Estimated by a model fitted to DFT

With surrogate HSE06, we obtain for the Al_Zr–Sc_Zr complex in ordered Hf0.5Zr0.5O2 in Pc (atomically ordered alloy) (remark: shallow levels aren't counted) a transition level ε(0/2-) measured down from the CBM of 4.08 eV.
Calculations on vacancy-assisted diffusion of substitutional cobalt on carbon sites in 3C-SiC (charge state +1) with ML-r2SCAN yield a migration barrier of 5.71 eV.
With ML-estimated HSE06, we obtain for the C_N–Ti_B complex in h-BN in P63/mmc a binding energy (positive = bound) for C_N (q = -1) + Ti_B (q = 0) -> (C_N-Ti_B) (q = -1) of 0.31 eV.
With ML-estimated HSE06, we obtain for the Cu_i–S_i complex in sphalerite (ZnS) a binding energy (positive = bound) for Fermi level in the middle of the gap of 0.45 eV.
Calculations on vacancy-assisted diffusion of substitutional molybdenum on zirconium sites in tetragonal ZrO2 (charge state -2) with surrogate HSE06 yield a migration barrier of 3.41 eV.
Calculations on the Cl_O–W_Ga complex in β-Ga2O3 with surrogate HSE06 yield a binding energy (positive = bound) for neutral pair from neutral constituents of 0.01 eV.
With ML-HSE06, we obtain for Lu on Si's site next to Nb on Si's site in diamond cubic Si in Fd-3m (remark: shallow levels aren't counted) a transition level ε(+/0) measured from the VBM of 0.25 eV.
With ML-HSE06, we obtain for the Re_Ti–Zr_Sr complex in tetragonal SrTiO3 in I4/mcm a binding energy (positive = bound) for Re_Ti (q = 0) + Zr_Sr (q = +1) -> (Re_Ti-Zr_Sr) (q = +1) of 0.13 eV.
Calculations on the Lu_Ge–V_Si complex in zinc-blende Si0.5Ge0.5 in F-43m (atomically ordered alloy) with ML-HSE06 yield a binding energy (positive = bound) for Lu_Ge (q = -1) + V_Si (q = -1) -> (Lu_Ge-V_Si) (q = -2) of 1.38 eV.
Calculations on N migration by the interstitial mechanism in ZnTe in F-43m (zinc-blende, charge -3) with estimated HSE06 yield a migration barrier of 1.51 eV.
With ML-HSE06, we obtain for Ge on Si's site next to Nb on Si's site in beta-Si3N4 in P63/m a binding energy (positive = bound) for Ge_Si (q = 0) + Nb_Si (q = -1) -> (Ge_Si-Nb_Si) (q = -1) of 0.2 eV.
Calculations on Cu migration by the interstitial mechanism in Sc2O3 in Ia-3 (bixbyite, charge +1) with ML-r2SCAN yield a migration barrier of 0.72 eV.
Calculations on the Zr_Zn–N_i complex in wurtzite ZnO in P63mc with ML-HSE06 yield a binding energy (positive = bound) for Zr_Zn (q = +2) + N_i (q = -1) -> (Zr_Zn-N_i) (q = +1) of 1.81 eV.
With estimated r2SCAN, we obtain for diffusion of interstitial manganese in zinc-blende GaSb (charge state +2) a migration barrier of 0.57 eV.
With ML-predicted HSE06, we obtain for C on N's site next to In on Al's site in wurtzite AlN in P63mc a binding energy (positive = bound) for C_N (q = +5) + In_Al (q = 0) -> (C_N-In_Al) (q = +5) of 0.85 eV.
With surrogate HSE06, we obtain for the Y_In–C_i complex in CuAu-I ordered In0.5Ga0.5As in P-4m2 (atomically ordered alloy) a binding energy (positive = bound) for Y_In (q = 0) + C_i (q = +2) -> (Y_In-C_i) (q = +2) of 0.29 eV.